Predictions of a model fitted to DFT for materials that may not exist

tetragonal Sr₃BiP (strontium bismuth phosphide) [P4/mbm, tetragonal] was studied in ML-r2SCAN+rVV10, where its Pugh's ratio B/G equals 1.6.
Within ML-r²SCAN, Zr4TaN [P2/m] is found to have a Pugh's ratio B/G of 2.4.
Within ML-r2SCAN+rVV10, triclinic C₇H₁₂O₁₀PbN [P1̄, triclinic] is found to have a Pugh's ratio B/G of 2.5.
SbSc3 [P4/mmm] was studied in ML-r2SCAN+rVV10, where its Pugh's ratio B/G equals 1.6.
Within ML-r²SCAN, orthorhombic calcium magnesium silicide [Imma, orthorhombic] is found to have a Pugh's ratio B/G of 1.22.
orthorhombic ScZn₂PN₄ [Pmn2₁, orthorhombic] was studied in ML-r²SCAN, where its Pugh's ratio B/G equals 2.2.
Within ML-r²SCAN, rhombohedral Li₅Ga₂ intermetallic [R3̄m, rhombohedral] is found to have a Pugh's ratio B/G of 1.17.
orthorhombic YLaPt intermetallic [Imma, orthorhombic] was studied in ML-r²SCAN, where its Pugh's ratio B/G equals 2.9.
Within ML-r²SCAN, cubic Ti₆InGa intermetallic [Pm3̄, cubic] is found to have a Pugh's ratio B/G of 1.7.
Within ML-r²SCAN, LaC3Si2 [P6/mmm] is found to have a Pugh's ratio B/G of 1.4.
C3H10Cl3HgN [P21/c] was studied in ML-r2SCAN+rVV10, where its Pugh's ratio B/G equals 2.8.
Within ML-r²SCAN, Y3Mg3NiAuZn [P-6] is found to have a Pugh's ratio B/G of 2.6.
monoclinic Sr₂GeAlN [P2₁/m, monoclinic] was studied in ML-r²SCAN, where its Pugh's ratio B/G equals 1.5.
Within ML-r²SCAN, Mn5Nb6GaIrW [Pmmm] is found to have a Pugh's ratio B/G of 2.1.
Within ML-r²SCAN, La2ZrPt4Ga3 [P-4m2] is found to have a Pugh's ratio B/G of 5.8.
Within ML-r2SCAN+rVV10, orthorhombic NbSr₃P₃Te [Pnma, orthorhombic] is found to have a Pugh's ratio B/G of 2.1.
Within ML-r²SCAN, tetragonal ZnTa₃Mo₄ intermetallic [P4/mmm, tetragonal] is found to have a Pugh's ratio B/G of 2.9.
tetragonal HfNbO₄ (hafnium niobium oxide) [I4₁md, tetragonal] was studied in ML-r2SCAN+U, where its Pugh's ratio B/G equals 2.6.
Within ML-r²SCAN, tetragonal Ti₅MoPt₄ intermetallic [P4/mmm, tetragonal] is found to have a Pugh's ratio B/G of 3.8.
Within ML-r²SCAN, hexagonal CuTb₃GeSe₇ [P6₃, hexagonal] is found to have a Pugh's ratio B/G of 2.1.
Within ML-r²SCAN, hexagonal Hf₅Pb₃F (hafnium lead fluoride) [P6₃/mcm, hexagonal] is found to have a Pugh's ratio B/G of 2.5.
Within ML-r²SCAN, cubic La₃FeGa intermetallic [Pm3̄m, cubic] is found to have a Pugh's ratio B/G of 2.1.
Within ML-r²SCAN, hexagonal Tl₄Cu₂Ge₂Te₂AuO [P6̄m2, hexagonal] is found to have a Pugh's ratio B/G of 2.8.
Within ML-r²SCAN, orthorhombic SmCoGe (samarium cobalt germanide) [Pnma, orthorhombic] is found to have a Pugh's ratio B/G of 1.5.
Within ML-r²SCAN, monoclinic Pd₄GeSi₃ [Pm, monoclinic] is found to have a Pugh's ratio B/G of 2.5.
Within ML-r²SCAN, monoclinic Pt₃Pd₃Bi₄Se₂S₂ [C2/m, monoclinic] is found to have a Pugh's ratio B/G of 3.5.
orthorhombic Y₆Pd₅Pt intermetallic [Cmmm, orthorhombic] was studied in ML-r²SCAN, where its Pugh's ratio B/G equals 2.9.
orthorhombic Pt₆Sn₂AgNi₂Al [Amm2, orthorhombic] was studied in ML-r²SCAN, where its Pugh's ratio B/G equals 3.0.
rhombohedral SrNa₂SiS₄ [R3c, rhombohedral] was studied in ML-r²SCAN, where its Pugh's ratio B/G equals 2.0.
hexagonal Nb₃AsS₃ [P6₃/m, hexagonal] was studied in ML-r²SCAN, where its Pugh's ratio B/G equals 1.7.
Within ML-r²SCAN, orthorhombic ScPd₂ intermetallic [C222₁, orthorhombic] is found to have a Pugh's ratio B/G of 3.0.
orthorhombic NiFe₁₈Zr₂Hf₂Y [Pmm2, orthorhombic] was studied in ML-r²SCAN, where its Pugh's ratio B/G equals 1.9.